As4 Cs2 In2 K2 Mg1 (Pbcm) / ML-r2SCAN+rVV10 / direction-averaged coefficient of linear thermal expansion (CLTE) at 300 K 22.4 ppm/°C
As1 Sb2 (Pa-3) / ML-r2SCAN / direction-averaged coefficient of linear thermal expansion (CLTE) at 300 K 13.1 ppm/°C
As3 Cr1 Mn3 P1 (Pmmn) / ML-r2SCAN+rVV10, quasi-harmonic to first order / average linear CTE at 300 K (r2SCAN) 14.5 ppm/°C
O8 Si1 Sn6 (P21) / ML-r2SCAN+rVV10, quasi-harmonic to first order / average linear CTE at 300 K (r2SCAN) 11.7 ppm/°C
Mn2Fe3Ga4 (I4/mmm) / ML-r2SCAN, quasi-harmonic to first order / average linear CTE at 300 K (r2SCAN) 14.9 ppm/°C
Ba1 Cl4 Eu1 (I41/amd) / ML-r2SCAN, quasi-harmonic to first order / average linear CTE at 300 K (r2SCAN) 21.6 ppm/°C
Cu2 Li1 (Fd-3m) / ML-r2SCAN / direction-averaged coefficient of linear thermal expansion (CLTE) at 300 K 19.3 ppm/°C
Ni4Ta2O9 (P-3c1) / ML-r2SCAN, quasi-harmonic to first order / average linear CTE at 300 K (r2SCAN) 7.1 ppm/°C
Ba1 Sb4 Sc2 Th4 Zr1 (I-43m) / ML-r2SCAN, quasi-harmonic to first order / average linear CTE at 300 K (r2SCAN) 10.3 ppm/°C
Ni3 Ti1 (I4/mmm) / ML-r2SCAN / direction-averaged coefficient of linear thermal expansion (CLTE) at 300 K 9.8 ppm/°C
Hf5Te4 (I4/m) / ML-r2SCAN / direction-averaged coefficient of linear thermal expansion (CLTE) at 300 K 10.9 ppm/°C
Cu1 Pd1 S3 (Pnma) / ML-r2SCAN / direction-averaged coefficient of linear thermal expansion (CLTE) at 300 K 10.2 ppm/°C
Co5 Ga4 Ge1 (P-6) / ML-r2SCAN, quasi-harmonic to first order / average linear CTE at 300 K (r2SCAN) 12.9 ppm/°C
Be1 Se1 (F-43m) / ML-r2SCAN / direction-averaged coefficient of linear thermal expansion (CLTE) at 300 K 7.7 ppm/°C
Be2 C1 O4 (Pnnm) / ML-r2SCAN, quasi-harmonic to first order / average linear CTE at 300 K (r2SCAN) 6.7 ppm/°C
Se4 Ti5 (I4/m) / ML-r2SCAN, quasi-harmonic to first order / average linear CTE at 300 K (r2SCAN) 13.1 ppm/°C
Au4 B1 Ga3 Pt8 Yb4 (P-42m) / ML-r2SCAN, quasi-harmonic to first order / average linear CTE at 300 K (r2SCAN) 12.4 ppm/°C
Zn2Rh3P3 (Immm) / ML-r2SCAN, quasi-harmonic to first order / average linear CTE at 300 K (r2SCAN) 10.7 ppm/°C
Ca2 Cu3 O5 (Cmmm) / ML-r2SCAN, quasi-harmonic to first order / average linear CTE at 300 K (r2SCAN) 12.5 ppm/°C
BaAl4Ta2O12 (I4/m) / ML-r2SCAN / direction-averaged coefficient of linear thermal expansion (CLTE) at 300 K 5.5 ppm/°C
As3 Cu2 Sn1 (P4/mbm) / ML-r2SCAN, quasi-harmonic to first order / average linear CTE at 300 K (r2SCAN) 13.0 ppm/°C
Pd2 Sr3 Zn9 (Immm) / ML-r2SCAN, quasi-harmonic to first order / average linear CTE at 300 K (r2SCAN) 20.1 ppm/°C
C2 Hf1 In1 La1 N4 (C2/m) / ML-r2SCAN / direction-averaged coefficient of linear thermal expansion (CLTE) at 300 K 9.9 ppm/°C
Al8Rh4B (Fd-3m) / ML-r2SCAN / direction-averaged coefficient of linear thermal expansion (CLTE) at 300 K 8.4 ppm/°C
Sr1 Ti3 Zn2 (P-3m1) / ML-r2SCAN, quasi-harmonic to first order / average linear CTE at 300 K (r2SCAN) 12.4 ppm/°C
Ag2 Ca1 Si2 (I4/mmm) / ML-r2SCAN / direction-averaged coefficient of linear thermal expansion (CLTE) at 300 K 16.0 ppm/°C
In2WN4 (Pnma) / ML-r2SCAN, quasi-harmonic to first order / average linear CTE at 300 K (r2SCAN) 5.1 ppm/°C
Ba11 Ca1 O37 Sr11 Ti7 (P-1) / ML-r2SCAN / direction-averaged coefficient of linear thermal expansion (CLTE) at 300 K 11.9 ppm/°C
Li4Ta3VO12 (R3) / ML-r2SCAN / direction-averaged coefficient of linear thermal expansion (CLTE) at 300 K 13.0 ppm/°C
Cu5 Nb1 Pd6 (Cmmm) / ML-r2SCAN, quasi-harmonic to first order / average linear CTE at 300 K (r2SCAN) 12.8 ppm/°C
Ag1 K1 O1 (I4/mmm) / ML-r2SCAN, quasi-harmonic to first order / average linear CTE at 300 K (r2SCAN) 18.5 ppm/°C
Ag1 Ga1 (Pnma) / ML-r2SCAN / direction-averaged coefficient of linear thermal expansion (CLTE) at 300 K 21.8 ppm/°C